1. Ag3Au5S4 (R-3m), Ag vacancy, in the growth that favours it most: ML-r2SCAN with HSE06 band edges (remark: further charges may be stable) formation energy with Fermi level in mid gap 0.14 eV
2. Ra₂SrLi₃Sc₃O₉ (P1̄, triclinic): ML-r2SCAN hole mass 2.91 m_e
3. K (110) bonded to tetragonal zirconia-type HfO₂ (101): ML-r2SCAN+rVV10 (remark: this method failed a lab check) work of separation 0.39 J/m²
4. NbS₂/ZrSe₂ monolayer: ML-r2SCAN+rVV10 with HSE06 band edges (remark: this method failed a lab check) electron barrier 1.05 eV
5. Sr₂Ni₂In(100) (P4/mbm, tetragonal): ML-r2SCAN work function 2.56 eV
6. V₃Cd deposited on amorphous ZrO₂: ML-r2SCAN (remark: a learned potential made the glass) unrelaxed work of separation 1.77 J/m²
7. RhGeTe (Pbca, orthorhombic), Hᵢ: ML-HSE06 (remark: further charges may be stable) transition level above valence band (+1/0) 0.62 eV
8. a-Ge–Te–Se–S (44 at.% Ge, 6 at.% Te, 34 at.% Se and 16 at.% S): ML-r2SCAN+rVV10 (remark: a learned potential made the glass) Young's modulus 26.2 GPa
9. Ca₃GeO (001) [Imma] on a CaIn₂P₂ (0001) [P6₃/mmc] substrate: ML-r2SCAN+rVV10 (remark: this method failed a lab check) work of separation 1.61 J/m²
10. C22H26O6S (Amm2): ML-r2SCAN+rVV10 electron effective mass 7.9 electron masses
11. Re (0001) bonded to BeAl₂O₄ (100): ML-r2SCAN+rVV10 (remark: this method failed a lab check) work of separation 1.69 J/m²
12. amorphous Fe52Ti34Co14: ML-r2SCAN (remark: a learned potential made the glass) density 6.68 g/cm³
13. Ge₀.₂₅Si₀.₇₅/Ge₀.₄₀₆₂₅Si₀.₅₉₃₇₅ heterojunction, pseudomorphic on Si₀.₅Ge₀.₅(001): ML-HSE06+SOC (remark: this method failed a lab check) electron barrier from the first layer into the second 0.15 eV
14. largely disordered RhIr deposited on amorphous Al₂O₃, with 2 O/nm² at the interface: ML-r2SCAN (remark: a learned potential made the glass; this method failed a lab check) effective work function 5.42 eV
15. La₂AgGeS₄ (P6₅22, hexagonal): ML-HSE06 predicted band gap 0.00 eV
16. Sr₆NbZn₄ClO₁₂ (P4/n, tetragonal): ML-r2SCAN shear modulus 47.5 GPa
17. Hf₃Ga₂Sb₃ (P6₃/mcm, hexagonal): ML-r2SCAN formation energy -0.40 eV per atom
18. WCoC₂(101̄4) (R3̄m, rhombohedral): an ML model of the study of adsorption in HSE06 (starting from r2SCAN's structures) adsorption energy of O by HSE06 0.32 eV
19. NdHf₃F₁₅ (R3m, rhombohedral): ML-HSE06 electronic permittivity 2.25
20. a-Si₀.₇₁Y₀.₁₆P₀.₁₃Ox: ML-r2SCAN+rVV10 (remark: a learned potential made the glass) Young's modulus 66 GPa
21. Zn5As4Se8S2O (R3m): ML-r2SCAN electronic permittivity 9.2
22. a-Nb₀.₄₇La₀.₃₈B₀.₁₅Ox: ML-r2SCAN (remark: a learned potential made the glass) static dielectric constant 20.4
23. CsHf₆NiSn(001) (C2/c, monoclinic): ML-r2SCAN work function 1.83 eV
24. Pb₀.₅Ca₀.₅SnO₃/LaLu₀.₂₅Al₀.₇₅O₃ heterojunction, pseudomorphic on BiSc₀.₅In₀.₅O₃(001): an ML model of a dielectric-dependent hybrid+SOC (remark: this method failed a lab check) electron barrier from the first layer into the second 2.21 eV
25. cesium metaniobate (CsNbO₃) (P1̄, triclinic), (010) face, from the bulk band edges: ML-r2SCAN ionization energy 4.14 eV
26. LaRu2GaC (Cmcm): ML-r2SCAN predicted band gap 0.00 eV
27. scandium oxide fluoride (ScOF) (P2₁/c, monoclinic): ML-r2SCAN hole mass 2.53 m_e
28. Ti₅Sn₃/SiGe (110): ML-r2SCAN with HSE06 band edges (remark: this method failed a lab check) electron barrier 0.58 eV
29. RbPb (I41/acd): ML-r2SCAN hole mass 0.52 m_e
30. V₆HgZnAl₂C₃ (P4/mmm, tetragonal): ML-r2SCAN (remark: without LO-TO splitting) highest zone-center phonon 716 cm⁻¹
31. bilayer As2S3: ML-r2SCAN+rVV10 (remark: this method failed a lab check) work of separation 0.261 J/m²
32. a-Al₀.₃₃Si₀.₂₉Y₀.₂₄Ta₀.₁₄Ox: an ML model of a learned potential density 4.12 g/cm³